At the ML-r2SCAN level, LiCaAs (lithium calcium arsenide) (P42/mmc, no. 131) shows a mean κ_lat at room temperature with no phonon–isotope scattering (r2SCAN phonon BTE) of 5.8 W m⁻¹ K⁻¹.